Crystal; Symmetry; Theory; Remark; Result
CuF2Se6; #2; ML-r²SCAN+rVV10; -; electron effective mass m* 3 mₑ
Cs4MgPbSi2; #88; ML-r²SCAN; -; modulus of rigidity 6 GPa
In3Ni/ZrO2 gate stack; -; ML-r²SCAN; a learned potential made the glass; rigid work of separation 0.4 J m-2
amorphous SiAlOxNy (Si:Al = 61:39, O:N = 35:65); -; ML-r²SCAN+rVV10; a learned potential made the glass; E 202 GPa